La2Ga3N2 in C2/m, monoclinic
functional: ML-r²SCAN
electrical resistivity times electron mean free path (ρ·λ) for transport along the best axis: 16.5 ×10⁻¹⁶ Ω m²

Ta3Zn4 in R-3, rhombohedral
functional: ML-r²SCAN
electrical resistivity times electron mean free path (ρ·λ) for transport along the best axis: 17.5 ×10⁻¹⁶ Ω m²

La3Pt2Ga9 in Immm, orthorhombic
functional: ML-r²SCAN
electrical resistivity times electron mean free path (ρ·λ) for transport along the best axis: 18.7 ×10⁻¹⁶ Ω m²

BaMg9Zn3 in C2/m, monoclinic
functional: ML-r²SCAN
electrical resistivity times electron mean free path (ρ·λ) for transport along the best axis: 13.9 ×10⁻¹⁶ Ω m²

Zr2GeTe4 in I-42m, tetragonal
functional: ML-r²SCAN+rVV10
electrical resistivity times electron mean free path (ρ·λ) for transport along the best axis: 36.0 ×10⁻¹⁶ Ω m²

ZnAg6Te6 in C2, monoclinic
functional: ML-r²SCAN+rVV10
electrical resistivity times electron mean free path (ρ·λ) for transport along the best axis: 26.5 ×10⁻¹⁶ Ω m²

Sr2In3Ge in Fmmm, orthorhombic
functional: ML-r²SCAN
electrical resistivity times electron mean free path (ρ·λ) for transport along the best axis: 39.9 ×10⁻¹⁶ Ω m²

Zr4Sn2AsSe in P2/m, monoclinic
functional: ML-r²SCAN+rVV10
electrical resistivity times electron mean free path (ρ·λ) for transport along the best axis: 17.5 ×10⁻¹⁶ Ω m²

Co2NiAl2 in P4/mbm, tetragonal
functional: ML-r²SCAN
electrical resistivity times electron mean free path (ρ·λ) for transport along the best axis: 12.4 ×10⁻¹⁶ Ω m²

La2RhMn3 in Pmm2, orthorhombic
functional: ML-r²SCAN
electrical resistivity times electron mean free path (ρ·λ) for transport along the best axis: 22.4 ×10⁻¹⁶ Ω m²

Fe2TiIn in P4/mmm, tetragonal
functional: ML-r²SCAN
electrical resistivity times electron mean free path (ρ·λ) for transport along the best axis: 11.1 ×10⁻¹⁶ Ω m²

Zr2W4Ga3S3 in C2/c, monoclinic
functional: ML-r²SCAN
electrical resistivity times electron mean free path (ρ·λ) for transport along the best axis: 21.3 ×10⁻¹⁶ Ω m²

Sc2MoRh5B2 in P4/mbm, tetragonal
functional: ML-r²SCAN
electrical resistivity times electron mean free path (ρ·λ) for transport along the best axis: 6.55 ×10⁻¹⁶ Ω m²

Ti6GdRh in I4/mmm, tetragonal
functional: ML-r²SCAN
electrical resistivity times electron mean free path (ρ·λ) for transport along the best axis: 13.4 ×10⁻¹⁶ Ω m²

MgZrP2Pd in C2
functional: ML-r²SCAN
electrical resistivity times electron mean free path (ρ·λ) for transport along the best axis: 93 ×10⁻¹⁶ Ω m²

AlZrCu4Ag2 in P-6m2, hexagonal
functional: ML-r²SCAN
electrical resistivity times electron mean free path (ρ·λ) for transport along the best axis: 11.3 ×10⁻¹⁶ Ω m²

Ba2Ca3Ag2 in C2/m, monoclinic
functional: ML-r²SCAN
electrical resistivity times electron mean free path (ρ·λ) for transport along the best axis: 25.0 ×10⁻¹⁶ Ω m²

Mg6InGa12 in R-3m
functional: ML-r²SCAN
electrical resistivity times electron mean free path (ρ·λ) for transport along the best axis: 11.7 ×10⁻¹⁶ Ω m²

BaPt2Zn5 in Immm, orthorhombic
functional: ML-r²SCAN
electrical resistivity times electron mean free path (ρ·λ) for transport along the best axis: 11.7 ×10⁻¹⁶ Ω m²

AgNiCa4 in P2_1/m, monoclinic
functional: ML-r²SCAN
electrical resistivity times electron mean free path (ρ·λ) for transport along the best axis: 21.0 ×10⁻¹⁶ Ω m²

TiBi2Te2Pd8 in Cm, monoclinic
functional: ML-r²SCAN
electrical resistivity times electron mean free path (ρ·λ) for transport along the best axis: 16.3 ×10⁻¹⁶ Ω m²

LaCo2Mo2B in P4/mmm
functional: ML-r²SCAN
electrical resistivity times electron mean free path (ρ·λ) for transport along the best axis: 14.1 ×10⁻¹⁶ Ω m²

SrMgGa2Al2 in P-3m1, trigonal
functional: ML-r²SCAN
electrical resistivity times electron mean free path (ρ·λ) for transport along the best axis: 10.0 ×10⁻¹⁶ Ω m²

Ca4NdNi6Bi8Pt5 in Fmmm, orthorhombic
functional: ML-r²SCAN
electrical resistivity times electron mean free path (ρ·λ) for transport along the best axis: 20.5 ×10⁻¹⁶ Ω m²